formula & functional & remark & result \\
\hline
amorphous Ti42Al29W20Ta9 & ML-r2SCAN & a learned potential made the glass & per-atom formation energy -0.04 eV atom⁻¹ \\
amorphous GeAsSbSe (atomic ratio Ge:As:Sb:Se = 37:11:8:44) & ML-HSE06 & a learned potential made the glass & predicted band gap excluding tail states 1.70 eV \\